| Formula | Space group | System | Method | Remark | Transition level above valence band (+1/0) [eV] |
|---|---|---|---|---|---|
| KAl(CN2)2 | P6_322, hexagonal | point defect Si_N | ML-HSE06 | further charges may be stable | 2.3 |